Surrogate-model predictions

Calculations on ZrTe$_{3}$(001) on LuS(100) with ML-predicted r²SCAN+rVV10 yield a work of separation of 1.21 J/m². Calculations on B(01$\bar{1}$2) on Sr$_{2}$Ge(100) with ML-predicted r²SCAN+rVV10 yield a work of separation of 2.02 J/m².